Ba₃Y₂HfO₉ [No. 164]; ML-r²SCAN; square root of the mean-square Fermi velocity 1.64 ×10⁵ m/s
TiCrPt₆ [No. 123]; ML-r²SCAN; square root of the mean-square Fermi velocity 3.07 ×10⁵ m/s
BaSrAgGe [No. 216]; ML-r²SCAN; square root of the mean-square Fermi velocity 4.12 ×10⁵ m/s
HfTi₂Sb [No. 131]; ML-r2SCAN+rVV10; square root of the mean-square Fermi velocity 2.78 ×10⁵ m/s
AgTe [No. 12]; ML-r2SCAN+rVV10; square root of the mean-square Fermi velocity 7.75 ×10⁵ m/s
YMgNi [No. 63]; ML-r²SCAN; square root of the mean-square Fermi velocity 4.89 ×10⁵ m/s
Ca2Mg3Cu4 [C2/m]; ML-r²SCAN; square root of the mean-square Fermi velocity 6.69 ×10⁵ m/s
Cu₅Te₂S₂ [No. 12]; ML-r²SCAN; square root of the mean-square Fermi velocity 3.65 ×10⁵ m/s